Estimated by a model fitted to DFT

Task: estimate the ML-estimated r2SCAN+rVV10 result for Ca(111) covered by Zr3AlN(021).
Answer: work of interfacial separation 2 J m⁻²

Q: What does ML-estimated r2SCAN+rVV10 give for Im-3m Fe(111) on P-3m1 Ag2F(10-10)?
A: The work of interfacial separation is 2.2 J m⁻².

Q: What does ML-estimated r2SCAN+rVV10 give for CsCuO(110) covered by CaMg2As2(0001)?
A: The work of interfacial separation is 0.5 J m⁻².

Task: estimate the ML-estimated r2SCAN+rVV10 result for the Au(111)–TaN-ended Ta2N(10−11) interface (remark: this method has passed no lab check, and failed one on pairs that react).
Answer: work of separation (WoS) 2.5 J m⁻²

Q: What does ML-estimated r2SCAN+rVV10 give for R-3m PdCoO2(0001) on I4/mmm Bi2O2Se(103) (remark: this method failed a lab check: work of separation)?
A: The work of interfacial separation is 2.5 J m⁻².

Q: What does ML-estimated r2SCAN+rVV10 give for P63/mmc Ti(0001) on Pnma MgB4(100) (remark: this method failed a lab check: work of separation)?
A: The work of interfacial separation is 3.5 J m⁻².

Task: estimate the ML-estimated r2SCAN+rVV10 result for Zn(0001) covered by Rh(111).
Answer: work of interfacial separation 3.9 J m⁻²

Q: What does ML-estimated r2SCAN+rVV10 give for the Co(0001)–TaN-ended ε-TaN-type TaN(11−21) interface (remark: this method has passed no lab check, and failed one on pairs that react)?
A: The work of separation (WoS) is 3.5 J m⁻².

Task: estimate the ML-estimated r2SCAN+rVV10 result for ZrW2(100) covered by YGe3(010).
Answer: work of interfacial separation 4.6 J m⁻²

Q: What does ML-estimated r2SCAN+rVV10 give for P63/mmc Mg(0001) on P-3m1 SrMg2Bi2(10-11) (remark: this method failed a lab check: work of separation)?
A: The work of interfacial separation is 0.6 J m⁻².

Q: What does ML-estimated r2SCAN+rVV10 give for Pnma PdSi(101) on P63/mmc Hf(10-10)?
A: The work of interfacial separation is 3.6 J m⁻².

Q: What does ML-estimated r2SCAN+rVV10 give for P4/mcc NbTe4(100) on R-3m MgAl2Se4(0001) (remark: this method failed a lab check: work of separation)?
A: The work of interfacial separation is 0.2 J m⁻².

Task: estimate the ML-estimated r2SCAN+rVV10 result for Li2PdO2(011) covered by Pd5B2(201) (remark: this method failed a lab check: work of separation).
Answer: work of interfacial separation 1.3 J m⁻²

Task: estimate the ML-estimated r2SCAN+rVV10 result for the Na(110)–NbSi2(11−21) interface (remark: this method has passed no lab check, and failed one on pairs that react).
Answer: work of separation (WoS) 1.3 J m⁻²

Task: estimate the ML-estimated r2SCAN+rVV10 result for ε-GaSe(0001) covered by BaPd(010) (remark: this method failed a lab check: work of separation).
Answer: work of interfacial separation 0.6 J m⁻²

Task: estimate the ML-estimated r2SCAN+rVV10 result for LaMg(100) covered by tetragonal MoO2(100).
Answer: work of interfacial separation 3 J m⁻²

Q: What does ML-estimated r2SCAN+rVV10 give for Cu2HgSiSe4(010) covered by Na(100) (remark: this method failed a lab check: work of separation)?
A: The work of interfacial separation is 0.8 J m⁻².

Task: estimate the ML-estimated r2SCAN+rVV10 result for Cu(001) on B-ended AlB2(0001) (aluminium diboride structure) (remark: this method has passed no lab check, and failed one on pairs that react).
Answer: work of separation (WoS) 3.3 J m⁻²

Task: estimate the ML-estimated r2SCAN+rVV10 result for ZrSe3(001) covered by Bi3Se4(0001) (remark: this method failed a lab check: work of separation).
Answer: work of interfacial separation 0.3 J m⁻²

Task: estimate the ML-estimated r2SCAN+rVV10 result for monoclinic HfO2(11-1) covered by Ta(110) (remark: this method failed a lab check: work of separation).
Answer: work of interfacial separation 2.1 J m⁻²

Q: What does ML-estimated r2SCAN+rVV10 give for ZnIn2Se4(001) covered by PdCu3(100) (remark: this method failed a lab check: work of separation)?
A: The work of interfacial separation is 1.6 J m⁻².

Task: estimate the ML-estimated r2SCAN+rVV10 result for PdTe(10-10) covered by Tc(0001).
Answer: work of interfacial separation 2.6 J m⁻²

Q: What does ML-estimated r2SCAN+rVV10 give for CaAgAs(10-10) covered by Nb4N5(100) (remark: this method failed a lab check: work of separation)?
A: The work of interfacial separation is 2.2 J m⁻².

Task: estimate the ML-estimated r2SCAN+rVV10 result for FePt(001) covered by cubic La(111).
Answer: work of interfacial separation 3.8 J m⁻²

Q: What does ML-estimated r2SCAN+rVV10 give for Pt3Si(10-1) covered by NdCd(110)?
A: The work of interfacial separation is 3.4 J m⁻².

Task: estimate the ML-estimated r2SCAN+rVV10 result for Pm-3m TiTc(111) on P42/nmc ZrO2(101) (remark: this method failed a lab check: work of separation).
Answer: work of interfacial separation 2.1 J m⁻²

Task: estimate the ML-estimated r2SCAN+rVV10 result for P4/mbm YB4(100) on P-3m1 La2O2S(0001) (remark: this method failed a lab check: work of separation).
Answer: work of interfacial separation 1.5 J m⁻²

Task: estimate the ML-estimated r2SCAN+rVV10 result for Ir(110) covered by W2C(101).
Answer: work of interfacial separation 5.8 J m⁻²

Task: estimate the ML-estimated r2SCAN+rVV10 result for ThOTe(001) covered by Y2Si2O7(110).
Answer: work of interfacial separation 0.4 J m⁻²

Task: estimate the ML-estimated r2SCAN+rVV10 result for Fm-3m NiSi2(111) on F-43m BeSe(110) (remark: this method failed a lab check: work of separation).
Answer: work of interfacial separation 0.5 J m⁻²

Q: What does ML-estimated r2SCAN+rVV10 give for V3Si(100) covered by TiC(100)?
A: The work of interfacial separation is 3.1 J m⁻².

Task: estimate the ML-estimated r2SCAN+rVV10 result for MoP(0001) covered by Bi(01-12).
Answer: work of interfacial separation 3.3 J m⁻²